Estimates, from a fitted model

GeC (room temperature) — ML-estimated electron effective mass: 0.412 m_e